These calculated values have been blurred a little, so none is exact.

Within the approximate r²SCAN+rVV10 with HSE06 band edges approximation, the hole barrier for a tetragonal In (101)/trigonal CaIr2P2 (0001) stack (remark: this method failed a lab check: a barrier's change between two metals on one substrate) takes the value 0.05 eV.
In the case of TiSb on ZnO(0001) (remark: this method failed its lab check), the hole barrier from approximate r²SCAN with HSE06 band edges is about 3.13 eV.
Note that the approximate r²SCAN with HSE06 band edges hole barrier for largely disordered BeTa/a-Al2O3, interfacial oxygen 7 nm⁻² (remark: a learned potential made the glass; doubtful) is about 4.46 eV.
For PdCu3/Ge (110) (remark: this method failed its lab check), the approximate r²SCAN with HSE06 band edges hole barrier is about -0.23 eV.
Applied to Sc3Si5/GaP (110) (remark: this method failed a lab check: a barrier's change between two contacts on one III–V crystal; this method failed a lab check: a barrier's change between two nitrides or other such compounds on Si or Ge), approximate r²SCAN with HSE06 band edges gives the hole barrier as 0.82 eV.
In this work, the hole barrier for a tetragonal W5Si3 (100)/HfO2 (100) [Pca21] stack (remark: this method failed a lab check: a barrier's change between two metals on one substrate) at the approximate r²SCAN+rVV10 with HSE06 band edges level is about 4.01 eV.
Approximate r²SCAN with hybrid band edges hole barrier for amorphous Dy0.7Y0.3O1.5 on GaN (remark: a learned potential made the glass; 4f levels left out): 0.94 eV.
Checked the approximate r²SCAN+rVV10 with HSE06 band edges hole barrier for P63/mmc Ti2AlC(0001) on Pnma SrCaGe(001) (remark: this method failed a lab check: a barrier's change between two metals on one substrate) and got 0.3 eV.
For a hexagonal Zr5Si3 (10-10)/orthorhombic PrScO3 (100) stack (remark: this method failed a lab check: a barrier's change between two metals on one substrate; 4f levels left out), the approximate r²SCAN+rVV10 with HSE06 band edges hole barrier is 3.78 eV.
